ML estimates for known or invented materials (not first-principles results)

When a film of SrF2(111) on AlP(110) is calculated with ML-r²SCAN+rVV10 with HSE06 band edges, the VBM of SrF2 relative to AlP is -5.33 eV.